# Surrogate-model predictions for known or invented materials (not first-principles results)

- Ba2ScGa3Ge2O12 (space group Aea2), T = 300 K: ML-r²SCAN κ_L (isotopically pure) 2.54 W/m·K
- Ta2ReCo (space group Fm-3m): ML-r²SCAN shear modulus 107 GPa
- Na3NbF8 (space group C2/c): ML-GW (G0W0 from r²SCAN) estimated energy gap 9.05 eV
- InAsSe3 (space group R-3), neutral In-site vacancy (V_{In}), In-rich chemical potentials: ML-r²SCAN+rVV10 formation enthalpy 3.15 eV
- Zn2HgSiS4 (space group Pmn21): ML-r²SCANh high-frequency dielectric constant 5.92
- Pd2Au3Zn2 (space group C2/m): ML-r²SCAN plasma frequency ω_p 6.76 eV
- Al10Ga3SbWO24 (space group P3): ML-r²SCAN+U and HSE06 high-frequency dielectric constant 3.56
- amorphous Ge61Se39: ML-r²SCAN+rVV10 (remark: a learned potential made the glass) E-modulus 43.1 GPa